1. C30H24CuN6O10S2 [P-1]: ML-r2SCAN+rVV10 bulk modulus 17.4 GPa